Approximate values from a learned model for real and hypothetical materials (not first-principles results).

[ML-r2SCAN+rVV10] a-(SiO2)0.718(K2O)0.141(Na2O)0.141 (remark: a learned potential made the glass): Young modulus = 41.2 GPa
[ML-r2SCAN] Fe32Co28B40 amorphous alloy (remark: a learned potential made the glass; the modulus is about 15% above a fully relaxed glass's): Young modulus = 224 GPa
[ML-r2SCAN+rVV10] amorphous Si11S68Te21 (remark: a learned potential made the glass): Young modulus = 13.1 GPa
[ML-r2SCAN+rVV10] amorphous boron yttrium silicon hafnium oxide (B0.35Y0.3Si0.26Hf0.09O1.675) (remark: a learned potential made the glass): Young modulus = 83 GPa